{"formula": "PbW3", "sg": "C2/m", "xc": "ML-DFT (r2SCAN)", "cell volume per atom [Å³ per atom]": 19.9}
{"formula": "Rh3CuAl4", "sg": "P4/mmm", "xc": "ML-DFT (r2SCAN)", "electronic density of states N(EF) with SO coupling [per eV per atom]": 0.243}
{"formula": "RhSc4N", "sg": "C2/m", "xc": "ML-DFT (r2SCAN)", "E_coh [eV atom⁻¹]": 5.43}
{"formula": "V10KS16", "sg": "P2/c", "xc": "ML-DFT (r2SCAN)", "spin polarization of the current [%]": 92}
{"formula": "ZrGeTe3S", "sg": "P-1", "xc": "ML-r2SCAN+rVV10 and r2SCAN", "E_bind of the hole polaron [meV]": 9.2}
{"formula": "Pt3In3Ti8Y4", "sg": "C2/m", "xc": "ML-DFT (r2SCAN)", "N(EF) [per eV per atom]": 0.67}
{"formula": "GaNiLaAs2", "sg": "P4/nmm", "xc": "ML-DFT (r2SCAN)", "interband part of Im ε(ω) at a photon energy of 2 eV": 18.5}
{"formula": "AlNi2Mg6", "sg": "Immm", "xc": "ML-DFT (r2SCAN)", "interband part of Im ε(ω) at a photon energy of 2 eV": 21.0}
{"formula": "BaMg2", "sg": "P63/mmc", "case": "(10-11) surface", "xc": "ML-DFT (r2SCAN)", "half the trace of the surface stress tensor (tensile positive) [N/m]": 0.42}
{"formula": "MgGe2O5", "sg": "Pbam", "xc": "ML-DFT (r2SCAN)", "band strength A of the most intense IR absorption [km/mol]": 922}
{"formula": "Mo9ZrLaO29", "sg": "P21", "xc": "ML-r2SCAN+U", "stiffness matrix element C12 [GPa]": 25}
{"formula": "Mn6Ni2Te", "sg": "Cmmm", "xc": "ML-DFT (r2SCAN)", "unsigned degree of spin polarisation at EF [%]": 0.6}